These notes report only estimates from a machine-learned model of what the named methods would give, not calculations or measurements. Some random noise has been added.

Within ML-predicted r2SCAN, the work of adhesion (energy per area to part the interface into relaxed surfaces, leaving the impurity where the energy is lower) for the interface between Ag(111) and ZrO2(001) (tetragonal zirconia structure) containing 10.1 O atoms per square nanometre (remark: not checked against measurements) comes to about 0.5 J/m².
The work of separation after relaxation for the Al(111)/LaB6(111) (calcium hexaboride structure) junction incorporating 4.5 F atoms per square nanometre (remark: this method has passed no lab check, and failed one on pairs that react), according to ML-predicted r2SCAN+rVV10, is 0.49 J/m².
The work of adhesion (energy per area to part the interface into relaxed surfaces, leaving the impurity where the energy is lower) obtained with ML-predicted r2SCAN+rVV10 for an interface holding a sheet density of 1.0e15 C atoms per cm² between Ru(0001) and Zr-ended CaZrO3(010) (orthorhombic perovskite structure) (remark: this method failed a lab check: a work of adhesion's change between two substrates) is 1.8 J/m².
The value we adopt for the ML-predicted HSE06 binding energy of a defect pair in tetragonal SrTiO3 with In occupying one Ti site next to the C_O substitutional defect (remark: all defects neutral) is -0.2 eV.
Within ML-predicted HSE06, the binding energy (energy released when two neutral defects form a neutral pair) for the P-on-F substitution next to one Sb atom in place of a host Ca atom in CaF2 comes to 4.6 eV.
ML-predicted r2SCAN segregation energy (best interface site versus semiconductor bulk, negative values favour pile-up) for an interstitial F atom at an interface site in the WNi4 (relaxed from COD 1523560)/Si(111) stack (remark: an idealized interface): -1.47 eV.
Going by ML-predicted r2SCAN+rVV10, the relaxed film-substrate work of separation for In2O3(0001) (corundum structure) coated with Rh(111), with 3.8 O atoms per square nanometre at the boundary (remark: this method failed a lab check: a work of adhesion's change between two substrates) should be 0.8 J/m2.
The interfacial dopant segregation energy that ML-predicted r2SCAN assigns to the C_i defect placed at the amorphous Ta0.8Zr0.2O2.4-on-SiGe3(001) interface (remark: an idealized interface; a learned potential made the glass) is -2.9 eV.
